# Neural-network predictions for materials that may not exist (not calculations)

AgNiS3Sb [P212121], C substitutional on Sb; ML-HSE06 (remark: further charges may be stable); trap level Et − Ev (0/1−) 0.64 eV
Mn5Na4O12 [C2], (22-1) facet; ML-r2SCAN; surface energy 0.90 J m⁻²